Predictions of a model fitted to DFT for possibly hypothetical materials (not calculations).

| Compound | Space group | Case | Method | Remark | Result |
|---|---|---|---|---|---|
| SrxPb1−xZrO3 (x = 0.5)/SrZrO3 on a (001) LaScO3 substrate | - | - | an ML model of a dielectric-dependent hybrid with spin–orbit coupling | this method failed a lab check | hole barrier from the first layer into the second 1.35 eV |
| a-Be0.9Tm0.1O1.05/GaN stack | - | - | ML-r²SCAN with hybrid band edges | a learned potential made the glass; this method failed a lab check; 4f levels left out | electron barrier 2.78 eV |
| amorphous As23Ge14S47Se16 | - | - | ML-r²SCAN+rVV10 | a learned potential made the glass | formation energy -0.14 eV/atom |
| TaSi2 contact on N-terminated diamond (110) | - | - | ML-r²SCAN with HSE06 band edges | this method failed a lab check | electron barrier 2.50 eV |
| PtAl (111) on top of CdBr2 (0001) | - | - | ML-r²SCAN+rVV10 | this method failed a lab check | work of separation 0.44 J/m² |
| SrMg2F6 | P1, #1 | - | ML-r2SCAN | - | static permittivity 7.1 |
| ScWN3 | C2/c, #15 | interstitial N (N_i) | ML-HSE06 | further charges may be stable | transition level above valence band (+1/0) 1.57 eV |
| Gd4Hf3Cu6Se3O27 | P21/c | - | ML-r2SCAN | - | mean electron mass 6.2 m_e |